Estimated by a model fitted to DFT

orthorhombic Cs2Se3(010)/orthorhombic calcium zirconate (010) interface by estimated r2SCAN+rVV10 => ideal work of separation (W_sep) 0.56 J m-2
orthorhombic IrGe(101)/orthorhombic silver(III) oxide (110) interface by estimated r2SCAN+rVV10 (remark: this method failed a lab check: work of separation) => ideal work of separation (W_sep) 3.82 J m-2
cubic LaMg2(111)/tetragonal titanium aluminide (001) interface by estimated r2SCAN+rVV10 => ideal work of separation (W_sep) 2.6 J m-2
B2 YAg(110)/cubic carbon(100) interface by estimated r2SCAN+rVV10 (remark: this method failed a lab check: work of separation) => ideal work of separation (W_sep) 3.05 J m-2
rhombohedral rubidium iodate (11-20)/monoclinic gallium(III) selenide (010) interface by estimated r2SCAN+rVV10 => ideal work of separation (W_sep) 0.56 J m-2
P6/mmm ThNi2(10-11) on Pm-3m KZnF3(100) by estimated r2SCAN+rVV10 (remark: this method failed a lab check: work of separation) => ideal work of separation (W_sep) 2.06 J m-2
cubic V3Sb(100)/B2 PrMg(100) interface by estimated r2SCAN+rVV10 => ideal work of separation (W_sep) 2.56 J m-2
Mg(0001) on Sc2Si2O7(110) (thortveitite structure) by estimated r2SCAN+rVV10 (remark: this method failed a lab check: a work of adhesion's change between two substrates) => separation work 0.64 J m-2
CuPd(110)/palladium silicide (0001) (Fe2P structure) stack by estimated r2SCAN+rVV10 (remark: this method has passed no lab check, and failed one on pairs that react) => separation work 3.08 J m-2
hexagonal titanium diboride (10-11)/bcc cesium(110) interface by estimated r2SCAN+rVV10 => ideal work of separation (W_sep) 0.95 J m-2
Pm-3m FeCo(110) on F-43m ZnSe(111)B by estimated r2SCAN+rVV10 (remark: this method failed a lab check: work of separation) => ideal work of separation (W_sep) 1.85 J m-2
cubic LaMg2(110)/β-Mo2N(001) interface by estimated r2SCAN+rVV10 => ideal work of separation (W_sep) 2.47 J m-2